Learned estimates of DFT results.

MnZnCu2O6 (R-3) (at 300 K) was studied in ML-r2SCAN, where its tunnelling percent of conductivity equals 3.8.
cubic WYRaRbO6 (F-43m) (T/K = 300) was studied in ML-r2SCAN, where its tunnelling percent of conductivity equals 7.8.
Within ML-r2SCAN+rVV10, SrAu2SnSe4 (I222) (at 300 K) is found to have a tunnelling percent of conductivity of 16.7.
Within ML-r2SCAN, tetragonal Ga2ZnSe4 (I-4) (T/K = 300) is found to have a tunnelling percent of conductivity of 1.0.
orthorhombic Rb2As2S6 (Immm) (T/K = 300) was studied in ML-r2SCAN+rVV10, where its tunnelling percent of conductivity equals 20.6.
monoclinic BiAsO4 (C2/c) (T/K = 300) was studied in ML-r2SCAN, where its tunnelling percent of conductivity equals 9.1.
Within ML-r2SCAN+rVV10, monoclinic Li2Y2Te3Se (Cm) (T/K = 300) is found to have a tunnelling percent of conductivity of 4.9.
triclinic AgAlSeS (P1) (T/K = 300) was studied in ML-r2SCAN, where its tunnelling percent of conductivity equals 19.4.
Within ML-r2SCAN+rVV10, MgI2 (P-3m1) (at 300 K) is found to have a tunnelling percent of conductivity of 2.9.
monoclinic InPrRaO4 (P21/c) (T/K = 300) was studied in ML-r2SCAN, where its tunnelling percent of conductivity equals 24.2.
tetragonal Cd6Si2GeTe12 (I-42m) (T/K = 300) was studied in ML-r2SCAN, where its tunnelling percent of conductivity equals 8.0.
Within ML-r2SCAN+rVV10, HgWO4 (C2/c) (at 300 K) is found to have a tunnelling percent of conductivity of 7.0.
Within ML-r2SCAN+rVV10, monoclinic ZnSrSb (C2/m) (T/K = 300) is found to have a tunnelling percent of conductivity of 4.2.
monoclinic NiCa3Li2O6 (C2/m) (T/K = 300) was studied in ML-r2SCAN+U, where its tunnelling percent of conductivity equals 15.2.
Ag6TaVS8 (P-4m2) (at 300 K) was studied in ML-r2SCAN+rVV10, where its tunnelling percent of conductivity equals 8.5.
rhombohedral YInB2O6 (R-3) (T/K = 300) was studied in ML-r2SCAN+U, where its tunnelling percent of conductivity equals 2.7.
rhombohedral Li2TiI6O18 (R-3) (T/K = 300) was studied in ML-r2SCAN, where its tunnelling percent of conductivity equals 29.9.
tetragonal AgYTe2 (P-421m) (T/K = 300) was studied in ML-r2SCAN+rVV10, where its tunnelling percent of conductivity equals 13.5.
tetragonal In3AgAs2S2 (P-4m2) (T/K = 300) was studied in ML-r2SCAN+rVV10, where its tunnelling percent of conductivity equals 5.8.
orthorhombic Tl2SeO3 (Pnma) (T/K = 300) was studied in ML-r2SCAN+rVV10, where its tunnelling percent of conductivity equals 33.5.
monoclinic TaMgF7 (P21/m) (T/K = 300) was studied in ML-r2SCAN, where its tunnelling percent of conductivity equals 26.1.
Within ML-r2SCAN, monoclinic Bi2Sr2O2S3 (C2/m) (T/K = 300) is found to have a tunnelling percent of conductivity of 12.5.
Within ML-r2SCAN+U+rVV10, Al2WCl8 (C2/c) (at 300 K) is found to have a tunnelling percent of conductivity of 22.0.
Within ML-r2SCAN+rVV10, SbAsSe4 (P1) (at 300 K) is found to have a tunnelling percent of conductivity of 14.9.